Estimates for ideal, clean interfaces

At the estimated r2SCAN+rVV10 level, cubic BaSnO3 (100) with a tetragonal AcOBr (001) overlayer shows a work of separation (WoS) of 0.5 J m-2.
According to estimated r2SCAN+rVV10, hexagonal C (0001) with a hexagonal Cr2AlC (0001) overlayer has a work of separation (WoS) of 1.6 J m-2.
At the estimated r2SCAN+rVV10 level, orthorhombic PtGe (001) with a tetragonal TiGa3 (001) overlayer shows a work of separation (WoS) of 2.5 J m-2.
At the estimated r2SCAN+rVV10 level, Fm-3m Co2FeGa(100) on Pm-3m FeNi3(110) shows a work of separation (WoS) of 4.7 J m-2.
According to estimated r2SCAN+rVV10, orthorhombic Si2N2O (100) with a MAX-phase Zr2InN (0001) overlayer (remark: this method failed a lab check: work of separation) has a work of separation (WoS) of 3.8 J m-2.
At the estimated r2SCAN+rVV10 level, α-Al (100) with a B32 LiGa (100) overlayer shows a work of separation (WoS) of 1.5 J m-2.
At the estimated r2SCAN+rVV10 level, P-6m2 ZrTe(11-20) on F-43m GaAs(100) (remark: this method failed a lab check: work of separation) shows a work of separation (WoS) of 1.4 J m-2.
At the estimated r2SCAN+rVV10 level, B1 KF (100) with a corundum-type Mg4Nb2O9 (0001) overlayer shows a work of separation (WoS) of 0.8 J m-2.
According to estimated r2SCAN+rVV10, NiAs-type RhTe (10-10) with a hexagonal Ru (10-10) overlayer has a work of separation (WoS) of 2.4 J m-2.
According to estimated r2SCAN+rVV10, Pm-3m LuPd(100) on P63/mmc MnBi(10-10) has a work of separation (WoS) of 1.9 J m-2.
According to estimated r2SCAN+rVV10, hexagonal Zr3Al3C5 (0001) with a tetragonal WSi2 (110) overlayer has a work of separation (WoS) of 2.9 J m-2.
At the estimated r2SCAN+rVV10 level, cubic CdS (100) with a B32 LiGa (100) overlayer (remark: this method failed a lab check: work of separation) shows a work of separation (WoS) of 1.5 J m-2.
According to estimated r2SCAN+rVV10, a K (110) coating on PbWO4 (001) (scheelite type) (remark: this method failed a lab check: a work of adhesion's change between two substrates) has an interfacial cleavage energy of 0.9 J m-2.
According to estimated r2SCAN+rVV10, Pm-3m Ca3SnO(100) on Pm-3m CsCl(110) has a work of separation (WoS) of 0.4 J m-2.
According to estimated r2SCAN+rVV10, rhombohedral HgIn (10-14) with a rhombohedral Sb (0001) overlayer has a work of separation (WoS) of 0.6 J m-2.
At the estimated r2SCAN+rVV10 level, orthorhombic ZrGe2 (001) with a CsCl-type VTc (110) overlayer shows a work of separation (WoS) of 3.4 J m-2.
At the estimated r2SCAN+rVV10 level, I4/mcm Ta2B(001) on Fm-3m Pt(100) shows a work of separation (WoS) of 6.7 J m-2.
At the estimated r2SCAN+rVV10 level, P-6m2 NbN(10-12) on P63/mmc PtSn(10-10) shows a work of separation (WoS) of 2.9 J m-2.
At the estimated r2SCAN+rVV10 level, monoclinic TaON (11-1) with an orthorhombic InBr (010) overlayer shows a work of separation (WoS) of 0.5 J m-2.
According to estimated r2SCAN+rVV10, antiperovskite Ti3AlC (100) with a body-centered cubic Na (111) overlayer has a work of separation (WoS) of 1 J m-2.
According to estimated r2SCAN+rVV10, rhombohedral RbLuS2 (0001) with a tetragonal Sn (110) overlayer (remark: this method failed a lab check: work of separation) has a work of separation (WoS) of 0.3 J m-2.
At the estimated r2SCAN+rVV10 level, cubic CsH (100) with a CaCu5-type YCo5 (11-21) overlayer (remark: this method failed a lab check: work of separation) shows a work of separation (WoS) of 1.1 J m-2.
According to estimated r2SCAN+rVV10, Fm-3m ScS(100) on Pca21 ZrO2(110) (remark: this method failed a lab check: work of separation) has a work of separation (WoS) of 1.8 J m-2.
According to estimated r2SCAN+rVV10, Fm-3m LaSe(100) on I4/mcm Hf2Si(001) has a work of separation (WoS) of 1.8 J m-2.
According to estimated r2SCAN+rVV10, trigonal Ta2C (01-11) with a cubic Laves phase ZrW2 (100) overlayer has a work of separation (WoS) of 4.5 J m-2.
According to estimated r2SCAN+rVV10, rhombohedral Ca2Pt3O8 (0001) with a hexagonal Nd (0001) overlayer (remark: this method failed a lab check: work of separation) has a work of separation (WoS) of 4 J m-2.
According to estimated r2SCAN+rVV10, orthorhombic Al4CO4 (110) with a rutile-type RuO2 (101) overlayer (remark: this method failed a lab check: work of separation) has a work of separation (WoS) of 1.2 J m-2.
At the estimated r2SCAN+rVV10 level, monoclinic HfZrO4 (001) [ferroelectric hafnia (100)] with an orthorhombic IrGe (001) overlayer (remark: this method failed a lab check: work of separation) shows a work of separation (WoS) of 1 J m-2.
At the estimated r2SCAN+rVV10 level, Mn5Si3-type Y5Si3 (0001) with a hexagonal C (0001) overlayer shows a work of separation (WoS) of 1 J m-2.
At the estimated r2SCAN+rVV10 level, a Na (110) coating on NiSi (011) (MnP type) (remark: this method has passed no lab check, and failed one on pairs that react) shows an interfacial cleavage energy of 1.6 J m-2.
According to estimated r2SCAN+rVV10, a CuZn (110) coating on Si-ended La2SiO5 (010) (X1 oxyorthosilicate type) (remark: this method failed a lab check: a work of adhesion's change between two substrates) has an interfacial cleavage energy of 0.7 J m-2.
According to estimated r2SCAN+rVV10, cubic YZn (111) with a tetragonal SrGa4 (103) overlayer has a work of separation (WoS) of 2 J m-2.